formula & symmetry & method & electrical resistivity at 300 K [micro-ohm cm] \\
\hline
TaRh$_{8}$ & I4/mmm & ML-PBEsol & 15 \\
Mn$_{9}$Cr$_{3}$Fe$_{4}$N$_{14}$ & P-6m2 & ML-r2SCAN & 61 \\
Dy3AlB6Ir3Rh3 & Pmma & ML-r2SCAN & 51 \\
LaPd2Al3 & Cmcm & ML-r2SCAN & 26 \\
HfZrRh & P4/nmm & ML-PBEsol + spin-orbit coupling & 26 \\
MgPd4 & Imma & ML-r2SCAN & 14 \\
Sr$_{2}$Zn$_{4}$Ge$_{5}$Au & I4/mmm & ML-r2SCAN & 29 \\
Ca$_{3}$Zr$_{5}$Sc$_{2}$Cr$_{2}$As$_{2}$O$_{8}$ & P4/mmm & ML-PBEsol & 52 \\
NiAu2 & Cmc21 & ML-r2SCAN & 10 \\
ScWB$_{2}$ & Cmcm & ML-r2SCAN & 22 \\
HfTaC$_{2}$ & R-3m & ML-PBEsol & 14 \\
dinickel boride & I4/mcm & ML-PBEsol & 8 \\
Cu$_{3}$FeSe$_{4}$ & P-43m & ML-r2SCAN & 71 \\
SrWSn$_{2}$ & Cmcm & ML-r2SCAN & 68 \\
La2CaNi2 & P4/mbm & ML-r2SCAN & 88 \\
Zr5In7Pt2Se & Imm2 & ML-PBEsol + spin-orbit coupling & 96 \\